Machine-learning estimates, not calculations

With surrogate HSE06, we obtain for the Fe_Ga–Clᵢ complex in hexagonal gallium nitride a binding energy E_b (> 0 is attractive) for (Fe_Ga–Clᵢ)[+] from Fe_Ga[0] + Clᵢ[+] of 0.38 eV.

With ML-predicted HSE06, we obtain for the P_Zr–Liᵢ complex in HZO (HfZrO₄) [Pc] (chemically ordered alloy) a binding energy E_b (> 0 is attractive) for neutral pair from neutral constituents of 2.18 eV.